| Compound | Space group | Functional | Elastic constant C13 [GPa] |
|---|---|---|---|
| Na3Ta9PdO19 | Cmc21 | ML-r²SCAN | 119 |
| Ba-Mg-Al-In compound BaMgAlIn2 | No. 119 | ML-r²SCAN | 26 |
| ordered Ba0.5Sr0.5NClO3 | No. 3 | ML-r²SCAN | 22 |
| Au-Ga-Cr compound AuGaCr2 | No. 166 | ML-r²SCAN | 58 |
| Pd-Pt-Ni compound Pd5Pt2Ni | No. 64 | ML-r²SCAN | 160 |
| Mn-Co-Au compound MnCo6Au | No. 147 | ML-r²SCAN | 107 |
| Sr3RhPt2O9 (strontium rhodium platinum oxide) | No. 164 | ML-r²SCAN | 122 |
| Ti26H22AgN4O10 | No. 2 | ML-r2SCAN+rVV10 | 95 |
| Ba5Mg4Pd | P4/mmm | ML-r²SCAN | 14 |
| Ba4La2MnMoO11 | No. 2 | ML-r²SCAN | 79 |
| Na3Tm(CO3)3 | No. 40 | ML-r²SCAN | 46 |
| NaCuCrF6 | C2/c | ML-r2SCAN+U | 35 |
| O6TeP2 | No. 12 | ML-r²SCAN | 21 |
| PbSc3Ti4NbO16 | P21 | ML-r²SCAN | 105 |
| NaIr2Sb2 (sodium iridium antimonide) | No. 139 | ML-r²SCAN | 55 |
| YbRuB2 (ytterbium ruthenium boride) | No. 62 | ML-r²SCAN | 121 |